compound  space group  case  functional  remark  result
MnB$_{2}$O$_{4}$  Pbcn, #60  $\mathrm{v_{O}}^{×}$ center, μ_O at the O-rich limit  ML-DFT-r2SCAN  -  formation enthalpy 5.93 eV
Ca$_{3}$SeS$_{2}$  P-3m1, #164  $\mathrm{Ca_{i}}$ center  ML-DFT-HSE06  further charges may be stable  ε(+1/0) − E$_{v}$ 3.09 eV